{"compound": "Sr2LaAg2N", "space_group": "Cmmm", "system": "(130) surface", "method": "ML-r2SCAN", "work function [eV]": 2.60}
{"compound": "Cr2HfSn intermetallic", "space_group": "Fm-3m", "system": "(100) surface plane", "method": "ML-r2SCAN", "work function [eV]": 3.72}
{"compound": "Y6MnAl2 intermetallic", "space_group": "P-62m", "system": "(10-11) surface plane", "method": "ML-r2SCAN", "work function [eV]": 3.13}
{"compound": "Ba4Ir intermetallic", "space_group": "Fdd2", "system": "(010) surface plane", "method": "ML-r2SCAN", "work function [eV]": 2.28}
{"compound": "EuFe intermetallic", "space_group": "Pnma", "system": "(001) surface plane", "method": "ML-r2SCAN", "work function [eV]": 2.50}
{"compound": "Co2TaSi", "space_group": "Fm-3m", "system": "(100) surface", "method": "ML-r2SCAN", "work function [eV]": 4.39}
{"compound": "yttrium cobalt carbide (YCo3C)", "space_group": "Pm-3m", "system": "(111) surface plane", "method": "ML-r2SCAN", "work function [eV]": 3.92}
{"compound": "rhodium bismuth telluride (Rh2Bi3Te)", "space_group": "P-3m1", "system": "(01-12) surface plane", "method": "ML-r²SCAN+D4", "work function [eV]": 4.28}